Ti5H18C10S2 in Cmmm
functional: ML-r2SCAN+rVV10
predicted band gap Eg: 0.0 eV